Estimates from a network trained on simulations for possibly hypothetical materials

Formula  Space group  Functional  Shear modulus [GPa]
La<sub>3</sub>Cu<sub>8</sub>Ni<sub>7</sub>Sb<sub>6</sub>  P4<sub>2</sub>/mmc, tetragonal  ML-r2SCAN meta-GGA  44.5
Y<sub>5</sub>Cu<sub>4</sub>Ag  P4/mmm, tetragonal  ML-r2SCAN meta-GGA  34.9
Zr3Mo2Co2Si2  P4/nmm  ML-r2SCAN meta-GGA  95
Ag<sub>2</sub>MgGeO<sub>4</sub>  C2/m, monoclinic  ML-r2SCAN meta-GGA  46.8
KSrNiUO<sub>6</sub>  P4/nmm, tetragonal  ML-r2SCAN meta-GGA  60
CsRbGe<sub>2</sub>H<sub>4</sub>  Fdd2, orthorhombic  ML-r2SCAN meta-GGA  5.9
Ni<sub>9</sub>CuGa<sub>2</sub>  P4/mmm, tetragonal  ML-r2SCAN meta-GGA  87
TiZrNb2  Fm-3m  ML-r2SCAN meta-GGA  20.3